Estimated by a model fitted to DFT

Pa-3 PdAs2(110) on Pnma SrZrO3(001) / surrogate r2SCAN+rVV10 (remark: this method failed a lab check: work of separation) / work of separation (WoS) 1.1 J/m^2
hexagonal Ta4AlC3 (0001) grown on rhombohedral AgScO2 (0001) / surrogate r2SCAN+rVV10 (remark: this method failed a lab check: work of separation) / work of separation (WoS) 2.5 J/m^2
La (111) coating on MgTiO3 (0001) (ilmenite type) / surrogate r2SCAN+rVV10 (remark: this method failed a lab check: a work of adhesion's change between two substrates) / interfacial cleavage energy 1.4 J/m^2
cubic MgPd (111) grown on trigonal CaMg2Sb2 (0001) / surrogate r2SCAN+rVV10 (remark: this method failed a lab check: work of separation) / work of separation (WoS) 2.1 J/m^2
hexagonal NdGa2 (0001) grown on tetragonal YB4 (001) / surrogate r2SCAN+rVV10 / work of separation (WoS) 3.8 J/m^2
Pnma PdGe(011) on P6/mmm HfB2(0001) / surrogate r2SCAN+rVV10 / work of separation (WoS) 3.7 J/m^2
Fm-3m Al(100) on R-3m RbLaO2(10-14) / surrogate r2SCAN+rVV10 (remark: this method failed a lab check: work of separation) / work of separation (WoS) 0.7 J/m^2
face-centered cubic Ag (111) grown on tetragonal Pt3Ge (112) / surrogate r2SCAN+rVV10 / work of separation (WoS) 2.5 J/m^2
trigonal Ni2In3 (01-11) grown on cubic Sc3InN (100) / surrogate r2SCAN+rVV10 / work of separation (WoS) 2.7 J/m^2
CuZn (110) coating on Nb2C (01−11) (anti-CdI2 type) / surrogate r2SCAN+rVV10 (remark: this method has passed no lab check, and failed one on pairs that react) / interfacial cleavage energy 3 J/m^2
Pm-3n V3Si(100) on P63/mcm Ta5N6(10-10) / surrogate r2SCAN+rVV10 / work of separation (WoS) 4.7 J/m^2
cubic V3Sb (111) grown on tetragonal InBi (001) / surrogate r2SCAN+rVV10 / work of separation (WoS) 2.3 J/m^2
Pm-3m NdCd(100) on F-43m SiGe(110) / surrogate r2SCAN+rVV10 (remark: this method failed a lab check: work of separation) / work of separation (WoS) 2.8 J/m^2
CsCl-type PrHg (111) grown on rhombohedral LaAlO3 (0001) / surrogate r2SCAN+rVV10 (remark: this method failed a lab check: work of separation) / work of separation (WoS) 1.4 J/m^2
orthorhombic NiSi (011) grown on tetragonal ZnF2 (110) / surrogate r2SCAN+rVV10 (remark: this method failed a lab check: work of separation) / work of separation (WoS) 1 J/m^2
orthorhombic RuB2 (001) grown on cubic PtSn2 (111) / surrogate r2SCAN+rVV10 / work of separation (WoS) 2.5 J/m^2
perovskite GdGaO3 (100) grown on cubic La2Hf2O7 (110) / surrogate r2SCAN+rVV10 / work of separation (WoS) 1.3 J/m^2
B2 HoMg (110) grown on hexagonal Dy (0001) / surrogate r2SCAN+rVV10 / work of separation (WoS) 2 J/m^2
tetragonal Hf3Ge2 (110) grown on tetragonal Ta5Si3 (101) / surrogate r2SCAN+rVV10 / work of separation (WoS) 4.2 J/m^2
Fm-3m YB12(110) on Pna21 ZnSiN2(010) / surrogate r2SCAN+rVV10 (remark: this method failed a lab check: work of separation) / work of separation (WoS) 3.3 J/m^2
hexagonal Ti2GaC (0001) grown on tetragonal Pd4S (110) / surrogate r2SCAN+rVV10 / work of separation (WoS) 5 J/m^2
Sr (111) coating on NiSi (111) (MnP type) / surrogate r2SCAN+rVV10 (remark: this method has passed no lab check, and failed one on pairs that react) / interfacial cleavage energy 2 J/m^2
P6/mmm ThNi2(10-10) on Pnnm Zr2Se(100) / surrogate r2SCAN+rVV10 / work of separation (WoS) 3.1 J/m^2
Pm-3m YPd3(100) on I-4 Zr3Te(100) / surrogate r2SCAN+rVV10 / work of separation (WoS) 3.4 J/m^2